Values estimated by a neural network for materials that may not exist

We ran ML-r2SCAN on the InPt2Gd(100) surface in Fm-3m, #225 and found that its E_vac − EF is 4.25 eV. We ran ML-r2SCAN on the W2SrO7(110) surface in P-1, #2 (from the bulk band edges) and found that its ionisation energy is 7.38 eV. When In0.625Ga0.375As/MgS0.4375Te0.5625 on InAs(110) is calculated with ML-HSE06 with spin–orbit coupling (remark: this method failed a lab check), the Ev(In0.625Ga0.375As) - Ev(MgS0.4375Te0.5625) is 1.05 eV. We ran ML-r2SCAN+rVV10 with HSE06 band edges on cubic TiRu(100) deposited on cubic Ge(111) (remark: this method failed a lab check) and found that its n-type barrier height is 0.58 eV. When Ti3Cu2PtZr3 in P-62m, #189 is calculated with ML-PBEsol with spin–orbit coupling, the bulk resistivity at room temperature is 112 uOhm cm. We ran ML-HSE06 with spin–orbit coupling on the interface of ZnS1−xSex (x = 0.125) with Zn0.5625Mg0.4375S0.625Se0.375, coherently strained to (001)-oriented GaP (remark: this method failed a lab check) and found that its Ev(ZnS0.875Se0.125) - Ev(Zn0.5625Mg0.4375S0.625Se0.375) is 0.07 eV. When CuPd(110) on Mo5Si3(101) (W5Si3 structure) is calculated with ML-r2SCAN+rVV10 (remark: this method failed a lab check), the work of separation W_sep is 3.85 J/m2. When Ir(001) on BaF2(111) (fluorite structure) is calculated with ML-r2SCAN+rVV10 with HSE06 band edges, the n-type barrier height is 4.16 eV. When Fm-3m NdTe(100) on P-3m1 CaZn2P2(0001) is calculated with ML-r2SCAN+rVV10 (remark: this method failed a lab check), the work of separation W_sep is 0.87 J/m2. When monolayer Bi2Se3 on Ag(100) is calculated with ML-r2SCAN+rVV10, the work per unit area to rigidly separate the interface is 0.83 J/m2. When GaIrCoLa in F-43m, #216 is calculated with ML-r2SCAN, the formation enthalpy is -0.28 eV per atom. When Ce3Au2Sb3 in P63/mmc is calculated with ML-r2SCAN+rVV10, the predicted band gap is 0.00 eV.